These calculated values have been blurred a little, so none is exact.

Based on approximate HSE06, the shift of the band offsets (Si0.5Ge0.5 less Ge) for Pb in place of Ge or Si at the interface of Si0.5Ge0.5 on Ge(001) (1.55×10¹⁴ per cm²) (remark: the alloy is an ordered stand-in) is estimated at about 0.01 eV.
The approximate r2SCAN prediction for the migration barrier (along [0 0 1]) of interstitial Ga ($\mathrm{Ga_{i}}$) diffusion in zircon-type ZrSiO$_4$ (singly positive) is about 0.19 eV.
System: the HgCdS (Hg fraction 0.5625)/HgCdS (Hg fraction 0.1875) heterojunction on a (001) InP substrate; functional: approximate HSE06 with spin–orbit coupling; electron barrier from the first layer into the second: about 0.7 eV.
In the approximate r2SCAN description of interstitial Au ($\mathrm{Au_{i}}$) diffusion in monoclinic HfO$_2$ (singly negative) (remark: The r2SCAN search in 96 sites also met a path whose top is at only about 1.6 eV), the migration barrier (within the (1 0 0) plane) is about 2.00 eV.
